Estimates, from a fitted model

For each compound: ML-estimated longitudinal wave velocity [km/s]; ML-estimated elastic modulus [gigapascals]
Nd3Rh5O12 | 6.0 179
Sr3B2N4 | 5.4 78
Mn2.5Fe0.18Si0.5P0.82 | 6.0 196
Co5Ga2 | 5.4 174